Estimated by a model fitted to DFT

Calculations on TiAl(101) on C(001) (diamond structure) with ML-estimated r2SCAN+rVV10 (remark: this method failed its lab check) yield a reversible work per unit area to separate the interface into two free surfaces of 3.94 J/m².
Calculations on tetragonal InBi (001) on top of half-Heusler TmNiSb (110) with ML-estimated r2SCAN+rVV10 (remark: this method failed a lab check: work of separation) yield a work per unit area to separate the interface into two free surfaces of 1.1 J/m².
Calculations on orthorhombic perovskite KNbO$_3$ (100) on top of tetragonal AgIn$_5$Se$_8$ (001) with ML-estimated r2SCAN+rVV10 yield a work per unit area to separate the interface into two free surfaces of 0.38 J/m².
Calculations on La(111) on KCl(001) (rock salt structure) with ML-estimated r2SCAN+rVV10 (remark: this method failed a lab check: a work of adhesion's change between two substrates) yield a reversible work per unit area to separate the interface into two free surfaces of 0.43 J/m².
Calculations on Im-3m V(100) on Fm-3m Fe3Si(100) with ML-estimated r2SCAN+rVV10 yield a work per unit area to separate the interface into two free surfaces of 5.01 J/m².
With ML-estimated r2SCAN+rVV10, we obtain for tetragonal TaO$_2$ (100) on top of tetragonal ZrAl$_3$ (001) a work per unit area to separate the interface into two free surfaces of 2.01 J/m².
Calculations on hexagonal MoC (10-10) on top of rhombohedral NaTmS$_2$ (10-14) with ML-estimated r2SCAN+rVV10 (remark: this method failed a lab check: work of separation) yield a work per unit area to separate the interface into two free surfaces of 1.28 J/m².
Calculations on hexagonal close-packed Os (10-10) on top of cubic ZrB$_{12}$ (100) with ML-estimated r2SCAN+rVV10 yield a work per unit area to separate the interface into two free surfaces of 4.62 J/m².
With ML-estimated r2SCAN+rVV10, we obtain for cubic RbF (100) on top of monoclinic As$_2$Te$_3$ (100) a work per unit area to separate the interface into two free surfaces of 0.17 J/m².
With ML-estimated r2SCAN+rVV10, we obtain for cubic BaNbO$_3$ (111) on top of CaF2-type NiSi$_2$ (111) a work per unit area to separate the interface into two free surfaces of 2.7 J/m².
Calculations on TiAl3-type NbGa$_3$ (001) on top of tetragonal BaTe$_2$ (101) with ML-estimated r2SCAN+rVV10 (remark: this method failed a lab check: work of separation) yield a work per unit area to separate the interface into two free surfaces of 1.32 J/m².
With ML-estimated r2SCAN+rVV10, we obtain for CdI2-type PdTe$_2$ (0001) on top of face-centered cubic Au (111) a work per unit area to separate the interface into two free surfaces of 1.28 J/m².